* Cr8Cu7NiO32(100) surface (P-1), from the bulk band edges: ML-r2SCAN+U ionization potential (IP) 7.6 eV
* AsCa2LaO6(110) surface (Cmc21), from the bulk band edges: ML-r2SCAN meta-GGA ionization potential (IP) 5.5 eV
* Br6Fr2Pd(110) surface (Fm-3m), from the bulk band edges: ML-r2SCAN+rVV10 ionization potential (IP) 6.8 eV
* RbSb4F13 (I-4), (110) surface, from the bulk band edges: ML-r2SCAN meta-GGA ionization potential (IP) 7.7 eV
* AlS3 (P21/m), (001) surface, from the bulk band edges: ML-r2SCAN+rVV10 ionization potential (IP) 6.1 eV
* InK3O3(11-1) surface (C2/m), from the bulk band edges: ML-r2SCAN+U ionization potential (IP) 3.5 eV
* In2O6W(100) surface (P42/mnm), from the bulk band edges: ML-HSE06 hybrid DFT ionization potential (IP) 9.0 eV
* GaO6SbTi(10-10) surface (P-31m), from the bulk band edges: ML-HSE06 hybrid DFT ionization potential (IP) 8.5 eV
* Se2Sn(001) surface (P21/c), from the bulk band edges: ML-HSE06 hybrid DFT ionization potential (IP) 6.4 eV
* Y(SO4)Cl (P21/c), (11-2) surface, from the bulk band edges: ML-HSE06 hybrid DFT ionization potential (IP) 9.1 eV
* Gd2O4(11-1) surface (C2/m), from the bulk band edges: ML-r2SCAN meta-GGA ionization potential (IP) 5.7 eV
* Cd3Cs4F10(105) surface (I4/mmm), from the bulk band edges: ML-HSE06 hybrid DFT ionization potential (IP) 7.7 eV
* AsB6(10-11) surface (R-3m), from the bulk band edges: ML-r2SCAN meta-GGA ionization potential (IP) 6.8 eV
* Ca5MgO6 (C2/m), (111) surface, from the bulk band edges: ML-HSE06 hybrid DFT ionization potential (IP) 5.0 eV
* Co2Mn5O18Sc7(01-12) surface (R-3m), from the bulk band edges: ML-HSE06 hybrid DFT ionization potential (IP) 4.9 eV
* CuF6MgNi(201) surface (P42nm), from the bulk band edges: ML-r2SCAN+U ionization potential (IP) 7.5 eV